ML estimates for materials that may not exist (not first-principles results):

CuLaBSe3 [P21] / ML-HSE06 hybrid DFT (remark: without LO-TO splitting) / highest Γ-point phonon frequency 785 cm⁻¹
VPbOF5 [Pbcm] / ML-r2SCAN meta-GGA (remark: without LO-TO splitting) / highest Γ-point phonon frequency 1007 cm⁻¹
AlVO4 [P2/c] / ML-r²SCAN+U+rVV10 (remark: without LO-TO splitting) / highest Γ-point phonon frequency 884 cm⁻¹
Be4As2PI2Cl5 [I-42m] / ML-r²SCAN+rVV10 (remark: without LO-TO splitting) / highest Γ-point phonon frequency 792 cm⁻¹
ZnScCN3 [R3m] / ML-r2SCAN meta-GGA (remark: without LO-TO splitting) / highest Γ-point phonon frequency 2043 cm⁻¹
SrV(AsO4)2 [C2/m] / ML-r²SCAN+U (remark: without LO-TO splitting) / highest Γ-point phonon frequency 953 cm⁻¹
PdNi2Ba3O9 [P63/mmc] / ML-r²SCAN+U (remark: without LO-TO splitting) / highest Γ-point phonon frequency 676 cm⁻¹
PdTa2O6 [C2/c] / ML-r2SCAN meta-GGA (remark: without LO-TO splitting) / highest Γ-point phonon frequency 890 cm⁻¹
Au2Sr [Imma] / ML-r2SCAN meta-GGA (remark: without LO-TO splitting) / highest Γ-point phonon frequency 137 cm⁻¹
barium orthogermanate (Ba2GeO4) [Pnma] / ML-r²SCAN0 (remark: without LO-TO splitting) / highest Γ-point phonon frequency 804 cm⁻¹
CrFeS2 [Pmm2] / ML-r²SCAN+rVV10 (remark: without LO-TO splitting) / highest Γ-point phonon frequency 362 cm⁻¹
GaHf3O [Cmcm] / ML-r2SCAN meta-GGA (remark: without LO-TO splitting) / highest Γ-point phonon frequency 443 cm⁻¹